Estimated by a model fitted to DFT

compound  functional  work of separation [J/m²]
Pm-3m HfRu(110) on Fm-3m Co2MnSi(110)  surrogate r2SCAN+rVV10  4.43